Rough figures, taken from calculations and perturbed at random

{"compound": "monoclinic HfO2", "space_group": "P21/c", "system": "Ca on Hf's site next to F on O's site", "method": "approximate HSE", "remark": "at or just beyond a band edge in HSE06", "charge-state transition level (-1/-2) referenced to the VBM [eV]": 5.91}